A fitted model's guesses for real and hypothetical materials:

When Fm-3m LaS(100) on 4H SiC(11-20) is calculated with ML-r2SCAN+rVV10 with HSE06 band edges (remark: this method failed a lab check), the Φ<sub>Bn</sub> is 1.58 eV.

When the PtCoO<sub>2</sub>(01-12)/Ca<sub>2</sub>HgN<sub>2</sub>(110) [I4/mmm] contact is calculated with ML-r2SCAN+rVV10 with HSE06 band edges (remark: this method failed a lab check), the Φ<sub>Bn</sub> is 0.42 eV.

We ran ML-r2SCAN+rVV10 with HSE06 band edges on Fm-3m NbC(100) on P212121 BaGeO3(001) (remark: this method failed a lab check) and found that its Φ<sub>Bn</sub> is 0.59 eV.

When the TbMg(110)/KMgF<sub>3</sub>(100) contact is calculated with ML-r2SCAN+rVV10 with HSE06 band edges (remark: this method failed a lab check; 4f levels left out), the Φ<sub>Bn</sub> is 2.45 eV.

When the Au(111)/Al<sub>2</sub>Ge<sub>2</sub>O<sub>7</sub>(11-1) contact is calculated with ML-r2SCAN+rVV10 with HSE06 band edges (remark: this method failed a lab check), the Φ<sub>Bn</sub> is 1.83 eV.

When the YSb(100)/LaRhO<sub>3</sub>(110) contact is calculated with ML-r2SCAN+rVV10 with HSE06 band edges (remark: this method failed a lab check), the Φ<sub>Bn</sub> is 0.72 eV.

When the Au(111)/Mg<sub>4</sub>Nb<sub>2</sub>O<sub>9</sub>(0001) contact is calculated with ML-r2SCAN+rVV10 with HSE06 band edges (remark: this method failed a lab check), the Φ<sub>Bn</sub> is 3.18 eV.

We ran ML-r2SCAN+rVV10 with HSE06 band edges on the Ru(0001)/hexagonal CdS(11-20) contact (remark: this method failed a lab check) and found that its Φ<sub>Bn</sub> is -0.13 eV.